At the ML-DFT (r2SCAN) level, a solid solution of germanium in tungsten at a temperature of 700 K shows a free energy of segregation to grain boundaries of -1.50 eV.
According to ML-DFT (r2SCAN), a solid solution of oxygen in copper at a temperature of 500 K has a free energy of segregation to grain boundaries of -0.87 eV.
At the ML-DFT (r2SCAN) level, a solid solution of tin in palladium at a temperature of 900 K shows a free energy of segregation to grain boundaries of -0.22 eV.
According to ML-DFT (r2SCAN), a solid solution of sodium in palladium at a temperature of 700 K has a free energy of segregation to grain boundaries of -0.22 eV.
At the ML-DFT (r2SCAN) level, Ca in hcp Co at 650 K shows a free energy of segregation to grain boundaries of -1.36 eV.
At the ML-DFT (r2SCAN) level, a solid solution of hydrogen in titanium at a temperature of 600 K shows a free energy of segregation to grain boundaries of 0.01 eV.
At the ML-DFT (r2SCAN) level, gallium in hexagonal close-packed cobalt at 400 K shows a free energy of segregation to grain boundaries of -0.18 eV.
At the ML-DFT (r2SCAN) level, a solid solution of boron in cobalt at a temperature of 600 K shows a free energy of segregation to grain boundaries of -1.46 eV.
According to ML-DFT (r2SCAN), a solid solution of indium in cobalt at a temperature of 700 K has a free energy of segregation to grain boundaries of -0.68 eV.
At the ML-DFT (r2SCAN) level, a solid solution of molybdenum in cobalt at a temperature of 800 K shows a free energy of segregation to grain boundaries of -0.28 eV.
According to ML-DFT (r2SCAN), a solid solution of lanthanum in ruthenium at a temperature of 550 K has a free energy of segregation to grain boundaries of -1.62 eV.
At the ML-DFT (r2SCAN) level, a solid solution of gold in copper at a temperature of 500 K shows a free energy of segregation to grain boundaries of -0.33 eV.
According to ML-DFT (r2SCAN), a solid solution of rhodium in platinum at a temperature of 500 K has a free energy of segregation to grain boundaries of 0.06 eV.
According to ML-DFT (r2SCAN), a solid solution of manganese in aluminum at a temperature of 800 K has a free energy of segregation to grain boundaries of -0.09 eV.
According to ML-DFT (r2SCAN), Au in Al at 500 K has a free energy of segregation to grain boundaries of -0.45 eV.
At the ML-DFT (r2SCAN) level, a solid solution of boron in tungsten at a temperature of 700 K shows a free energy of segregation to grain boundaries of -3.41 eV.
According to ML-DFT (r2SCAN), a solid solution of sodium in silver at a temperature of 850 K has a free energy of segregation to grain boundaries of -0.23 eV.
At the ML-DFT (r2SCAN) level, Pt in Ti at 800 K shows a free energy of segregation to grain boundaries of -0.42 eV.
According to ML-DFT (r2SCAN), a solid solution of iridium in ruthenium at a temperature of 650 K has a free energy of segregation to grain boundaries of -0.16 eV.
According to ML-DFT (r2SCAN), a solid solution of palladium in molybdenum at a temperature of 700 K has a free energy of segregation to grain boundaries of -1.15 eV.
At the ML-DFT (r2SCAN) level, a solid solution of manganese in tungsten at a temperature of 800 K shows a free energy of segregation to grain boundaries of -0.63 eV.
According to ML-DFT (r2SCAN), a solid solution of iodine in platinum at a temperature of 700 K has a free energy of segregation to grain boundaries of -1.00 eV.
At the ML-DFT (r2SCAN) level, a solid solution of lanthanum in aluminum at a temperature of 900 K shows a free energy of segregation to grain boundaries of -1.78 eV.